Approximate values from a learned model

With an ML model of the study of adsorption in HSE06+D4 (starting from r2SCAN+rVV10's structures), we obtain for a Zr$_{7}$GeO$_{16}$(201) slab in P1, #1 an energy change on oxygen adsorption using the HSE06 hybrid functional with Grimme's D4 dispersion of 2.78 eV.
Calculations on the (100) surface of CsNa7Te16 in Pa-3 with ML-r²SCAN yield a DFT-r2SCAN OOH adsorption energy of 3.83 eV.
Calculations on the (111) surface of Li2PmTl in Fm-3m with ML-r²SCAN yield an E$_{ads}$(H) from r2SCAN of -0.70 eV.
Calculations on an Ag$_{2}$MoBr$_{6}$(11$\bar{2}$0) slab in R$\bar{3}$, #148 with an ML model of the study of adsorption in HSE06 (starting from r2SCAN+rVV10's structures) yield a S adsorption energy (HSE06) of 0.75 eV.
Calculations on a LiRuO$_{4}$(001) slab in I4$_{1}$/a, #88 with an ML model of the study of adsorption in HSE06+D4 (starting from r2SCAN's structures) yield an energy of adsorption of NH$_{3}$ from the D4-corrected HSE06 hybrid functional of -0.84 eV.
With ML-RPBE, we obtain for a TiV$_{2}$O$_{7}$(210) slab in C2, #5 a RPBE adsorption energy of S of 1.06 eV.
Calculations on an orthorhombic perovskite calcium iridate(301) slab with an ML model of the study of adsorption in HSE06 (starting from r2SCAN's structures) yield a H adsorption energy (HSE06) of -1.38 eV.
Calculations on a Pr$_{4}$Y$_{2}$HfZr$_{2}$O$_{15}$(20$\bar{1}$) slab in Cc, #9 with an ML model of the study of adsorption in HSE06+D4 (starting from r2SCAN+rVV10's structures) yield an energy of adsorption of CO from the D4-corrected HSE06 hybrid functional of -0.75 eV.
With an ML model of the study of adsorption in HSE06+D4 (starting from r2SCAN+rVV10's structures), we obtain for the (010) surface of Cu2SiSe2S in Cmc21 an energy of adsorption of CO from the D4-corrected HSE06 hybrid functional of -0.66 eV.
With ML-r²SCAN, we obtain for the (0001) surface of NdRh3Ni8 in R3m an E$_{ads}$(F) from r2SCAN of -1.43 eV.
Calculations on the Ni2P2Tm(103) surface in No. 139 with ML-RPBE yield an E$_{ads}$ of CO (RPBE) of -0.94 eV.
With ML-RPBE, we obtain for an AlCd$_{3}$(111) slab in P4$_{2}$/mnm, #136 a RPBE adsorption energy of N of -0.06 eV.